Surrogate-model predictions

Crystal & Symmetry & Case & Theory & Result \\
\hline
monoclinic HfO2 & - & complex of silicon in place of one oxygen atom and a F_i interstitial & estimated HSE06 & association energy for Si_O(+4) + F_i(-1) → Si_O–F_i(+3) 2.54 eV \\
4H-SiC & - & single Fe interstitial as a nearest neighbour of one S atom in place of a host C atom & ML-HSE06 & binding energy (positive if they attract) (S_C(+2) + Fe_i(0) → S_C–Fe_i(+2)) 0.04 eV \\
α-Al2O3 & - & F_O-Nb_Al pair & ML-predicted HSE06 & E_B (neutral) 1.85 eV \\
wurtzite GaN & - & interstitial Be next to interstitial Co & ML-estimated HSE06 & fixed-charge binding energy for Be_i(+2) + Co_i(+1) → Be_i–Co_i(+3) -0.74 eV \\
quartz (SiO2) & P3221 & Re on Si's site next to interstitial Na & estimated HSE06 & binding energy (positive if they attract) (Fermi level at the conduction band's bottom) 0.81 eV \\
diamond cubic Si & Fd-3m & complex of Pd in place of one Si atom and a Cr interstitial & ML-estimated HSE06 & complex binding energy for total charge 0 1.36 eV \\